{"formula": "Y3CuAl3Si2", "sg": "P-62m, #189", "case": "(20-21) facet", "xc": "ML-r2SCAN", "surface energy [J/m2]": 1.3}